All results below come from a machine-learned surrogate that estimates what the named method would give; none is a calculation or measurement. Some random noise has been added.

In this work, the interfacial work of separation (both surfaces relaxed, impurity retained by the one that binds it more strongly) for an overlayer of Ga(010) on fluorite-type NiSi2(110) with 4.9 titanium atoms per square nanometre at the buried interface (remark: this method has passed no lab check, and failed one on pairs that react) at the ML-estimated r2SCAN+rVV10 level is 2.3 J/m^2.
Density functional theory with ML-estimated DFT-r2SCAN puts the interfacial work of separation for the interface between TiN(001) and Al-terminated 211 MAX-type V2AlC(0001) containing 0.55 ML of phosphorus (remark: not checked against measurements) at 1.13 J/m^2.
With the ML-estimated r2SCAN+rVV10 functional, the work of separation after relaxation for X2 oxyorthosilicate-type Y2SiO5(001) coated with Cr(110), with 6.2 atoms/nm² of manganese at the boundary (remark: this method failed a lab check: a work of adhesion's change between two substrates) works out to 1.9 J/m^2.
For a system consisting of an overlayer of Cr(110) on ZrO2(111) (baddeleyite type) with a sheet density of 4.0e14 zirconium atoms per cm² at the buried interface (remark: not checked against measurements), the ML-estimated DFT-r2SCAN relaxed separation work (lower of the values for leaving the impurity on the film or on the substrate) is 0.9 J/m^2.
Modelling antifluorite-type Na2O(111) coated with Ir(111), with hydrogen at a coverage of 0.11 ML at the boundary (remark: not checked against measurements) with ML-estimated DFT-r2SCAN, one finds that the interfacial work of separation (both surfaces relaxed, impurity retained by the one that binds it more strongly) is about 1.2 J/m^2.
Turning to the Cr(110)/rhombohedral oxyfluoride-type YOF(0001) boundary decorated with 3/4 ML of chlorine (remark: this method failed a lab check: a work of adhesion's change between two substrates), the ML-estimated r2SCAN+rVV10 relaxed film-substrate work of separation amounts to 0.2 J/m^2.
For rutile-type RuO2(110) covered first with chlorine at a dose of 6.4e14 cm^-2 and then with Ir(001) (remark: not checked against measurements), the ML-estimated DFT-r2SCAN work of separation (relaxed separated slabs minus the joined interface, per unit area, with the impurity on its preferred side) is 0.0 J/m^2.
Entry for Pd(111) deposited over titanium at an areal density of 11.9 nm^-2 on sinoite-type Si2N2O(110) (remark: this method failed its lab check): ML-estimated r2SCAN+rVV10 impurity-modified work of separation = 2.8 J/m^2.
At the ML-estimated DFT-r2SCAN level, the relaxed work of adhesion for rock salt-type TiC(001) coated with Tl(0001), with chlorine at an areal density of 12.7 nm^-2 at the boundary (remark: not checked against measurements) is 0.36 J/m^2.
For the interface between Au(111) and fluorite-type CeO2(110) containing 2.4 atoms of carbon per square nanometre (remark: this method failed a lab check: a work of adhesion's change between two substrates), ML-estimated r2SCAN+rVV10 gives the relaxed separation energy per unit area as 1.1 J/m^2.
Turning to Fe(110) deposited over carbon at 0.40 monolayer coverage on α-MoB-type MoB(112) (remark: not checked against measurements), the ML-estimated DFT-r2SCAN work of separation (relaxed, with the impurity staying on whichever surface gives the lower energy) amounts to 3.7 J/m^2.
The ML-estimated DFT-r2SCAN functional places the relaxed separation energy per unit area for the Al(111)/rutile-type MgF2(110) interface after the addition of a sheet density of 7.6e14 chromium atoms per cm² (remark: not checked against measurements) at 0.50 J/m^2.
Question: For an interface holding 11.1 atoms of boron per square nanometre between TiAl(101) and CrB-type TaB(111) (remark: not checked against measurements), what is the relaxed work of adhesion in ML-estimated DFT-r2SCAN? Answer: 3.86 J/m^2.
The ML-estimated r2SCAN+rVV10 data give the relaxed separation energy per unit area for a layer of Sn(100) on a substrate of Sc-terminated aluminium diboride-type ScB2(0001) with nitrogen impurities at 1.2e15 cm⁻² sandwiched between them (remark: this method has passed no lab check, and failed one on pairs that react) as 1.9 J/m^2.
Result for the Re(0001)-on-monoclinic tungsten trioxide-type WO3(010) interface carrying 0.88 ML of boron (remark: not checked against measurements), ML-estimated DFT-r2SCAN level, work of separation after relaxation: about 0.58 J/m^2.
Q: What is the ML-estimated r2SCAN+rVV10 relaxed adhesion energy (work per area to split the interface, minimized over which surface keeps the impurity) for the Sb(0001)/TaN-terminated ε-Fe2N-type Ta2N(-12-11) junction incorporating 2.9e14 magnesium atoms per square centimetre (remark: this method has passed no lab check, and failed one on pairs that react)? A: 1.5 J/m^2.
[ML-estimated DFT-r2SCAN] The film-substrate work of separation (including relaxation, with the impurity remaining on the surface where it is more stable) for the Pd(111)/rutile-type SnO2(110) boundary decorated with 6.2 atoms of fluorine per square nanometre (remark: not checked against measurements) is 1.3 J/m^2.
